Approximate values: calculated results with some random noise added.

Density functional theory with approximate HSE06 puts the pairing energy for neutral pair from neutral constituents (> 0 is attractive) for a nearest-neighbor H_i–P_Si pair in zircon-type ZrSiO4 at 3.1 eV.
Method: approximate r²SCAN; property: segregation energy normalised per defect; structure: a Σ5(310) GB in Cu with interstitial S at site 1; value: about -0.81 eV.
Density functional theory with approximate r2SCAN with HSE06 band edges puts the Schottky barrier height for electrons for the ZnSe (110)–K interface (remark: this method failed a lab check: a barrier's change between two contacts on one III–V crystal; this method failed a lab check: a barrier's change between two nitrides or other such compounds on Si or Ge) at 0.4 eV.
The approximate HSE06 number for the metastable (0/1-) charge transition level below the CBM of a nearest-neighbor H_i–Be_B pair in cubic boron arsenide (F-43m, No. 216) is about 0.14 eV.
In the approximate HSE06 description of a nearest-neighbor V_O–V_Hf pair in ordered Hf0.5Zr0.5O2 (Pc, No. 7, atomically ordered alloy) (remark: the host may rearrange around v_Hf–v_O(+2); a lower state of v_Hf–v_O(+2) may be missing; the host may rearrange around v_Hf–v_O(+1)), the (2+/1+) charge transition level below the CBM is about 4.35 eV.
Estimated change in electron barrier height (ΔΦ_B,n) for C_i in the a-Ti0.50Si0.50 layer of a contact to Si (site 3, coordination 1 Ti + 3 Si, sample 1) (approximate HSE06 with spin–orbit coupling): about -0.05 eV.
For the energy of segregation from the germanium interior to the interface for interfacial Cu_i in GaAs/Ge(001) (0.78×10¹⁴ atoms/cm²) (remark: another sort of site lies lower), the approximate r²SCAN value is about -0.04 eV.
The approximate r2SCAN (VASP, relaxed, force limit: 0.01) prediction for the energy change on segregation from the bulk of B for Ge in the film (site 5, with 5 Ti and 3 Ge as neighbours) at a contact of amorphous Ti0.50Ge0.50 on Ge, sample 3 is about 0.54 eV.
Approximate r2SCAN with HSE06 band edges | ZrNi on InAlP2(001) (remark: this method failed its lab check) | Schottky barrier height for electrons | about 0.9 eV
The three-dimensional migration energy obtained with approximate r²SCAN for C_i diffusion in indium phosphide (q = 0, unpaired electrons: 2) (remark: If the spin changes on the way, to 0 unpaired electrons, the barrier in r2SCAN could be as low as 1.05 eV; If the spin changes on the way, to 0 unpaired electrons, the barrier in HSE06 could be as low as 1.12 eV) is about 1.67 eV.
For the W Σ13(510) GB with two B interstitials (sites 1 and 3), the segregation energy normalised per defect expected from approximate LDA (VASP, on a learned potential's structure) is about -3.4 eV.
The approximate r2SCAN with HSE06 band edges Schottky barrier height for holes for the CdSe (000-1)–Sc interface (remark: this method failed a lab check: a barrier's change between two contacts on one III–V crystal; this method failed a lab check: a barrier's change between two nitrides or other such compounds on Si or Ge) is 1.59 eV.
